Provenance: each value below was estimated by a machine-learned model emulating the named method, and none was calculated or measured. Some random noise has been added.

According to surrogate r²SCAN, the relaxed adhesion energy (work per area to split the interface, minimized over which surface keeps the impurity) for W(110) in contact with CaZrO$_3$(001) across an interface containing a sheet density of 9.8e14 Cr atoms per cm² (remark: not checked against measurements) equals about 1.2 J/m².
The surrogate HSE06 prediction for the binding energy of the added interstitial of the Al interstitial attached to a vacant site bordered by one In in substitutional positions in Ge (remark: all defects neutral) is 4.00 eV.
With the surrogate r²SCAN functional, the interface segregation energy for an extra Ag atom between lattice sites at the interface of LaSn$_3$ on Si(110) (remark: an idealized interface) works out to -3.7 eV.
For Mn on W's site next to Sb on S's site in 2H-WS2 (P63/mmc), surrogate HSE06 gives the binding energy (positive if they attract) (between neutral defects) as about 0.9 eV.
Note on Au on Cd's site next to Si on Te's site in zinc-blende CdTe (F-43m): pairing energy (positive means attraction) for neutral pair from neutral constituents with surrogate HSE06 is about 0.32 eV.
At the surrogate r²SCAN+rVV10 level, the relaxed separation work for the Ag(111)/SrO-terminated SrTiO$_3$(001) interface with 0.42 ML of C (remark: this method failed a lab check: a work of adhesion's change between two substrates) is about 1.44 J/m².
The surrogate HSE06 prediction for the complex binding energy (positive means attraction) for neutral pair from neutral constituents of a lithium–nickel defect pair (Liᵢ–Niᵢ) in theta-Al₂O₃ is 1.1 eV.
The table lists the surrogate HSE06 total cluster binding energy for the vacancy-dopant cluster SbBe2V in Si (remark: all defects neutral) as 5.1 eV.
